Machine-learning estimates, not calculations

surrogate HSE06 run on wurtzite GaN, nearest-neighbour configuration of a single S atom replacing N and a single Ti atom replacing Ga finished: E_B (neutral) = 0.29 eV
ML-HSE06 run on monoclinic HfO2, N atom occupying an O site next to Sc at a Hf site finished: fixed-charge binding energy for N_O(+4) + Sc_Hf(0) → N_O–Sc_Hf(+4) = 1.66 eV
surrogate HSE06 run on 4H-SiC, Ti occupying one C site and the F-on-C substitution side by side finished: binding energy (positive if they attract) (F_C(0) + Ti_C(0) → F_C–Ti_C(0)) = 1.74 eV
ML-estimated HSE06 run on HfZrO4 [Pc], Ta_Zr-Y_Hf pair, an ordered alloy finished: pair binding energy at total charge +1 = 0.09 eV
estimated HSE06 run on InGaZnO4 [P2/m], phosphorus in place of one oxygen atom paired with a vacant gallium site, an ordered alloy finished: defect-pair binding energy for P_O(+5) + v_Ga(0) → P_O–v_Ga(+5) = 5.89 eV